formula  symmetry  functional  remark  result
Y-Ta-Ru compound YTa2Ru3  P4/mmm  ML-r2SCAN  -  Debye temperature (Θ_D) 337 K
Au-Fe-Ga compound Au2FeGa  Fm-3m  ML-r2SCAN  -  CIE L* 82.2
Ag3Sn3Bi3Te4S8  P-3m1  ML-r2SCAN+rVV10  -  Im(ε) at 633 nm 9.8
Tm5Mn2As8 (thulium manganese arsenide)  C2/m  ML-r2SCAN-L  4f moments left out  FM stabilisation energy against the most favourable competing order -16 meV per magnetic atom